Properties predicted by machine learning for real and hypothetical materials

Calculations on Ca2TaVO7 in P21 (at 300 K) with ML-r2SCAN yield an isotopically pure lattice thermal conductivity of 1.81 W/(m·K).
Calculations on Y₃₂.₇Ca₄.₅B₃.₇O₅₉.₁ glass with ML-r2SCAN with HSE06's shift (remark: a learned potential made the glass; this method failed a lab check) yield a predicted Tauc band gap of 5.24 eV.
Calculations on Si₁₉.₈Sc₁₆.₂O₆₄ glass with an ML model of a learned potential yield a ρ of 2.86 g/cm^3.
Calculations on CaCuO₃Ra in No. 12 with ML-r2SCAN and HSE06 yield a static dielectric constant κ of 14.4.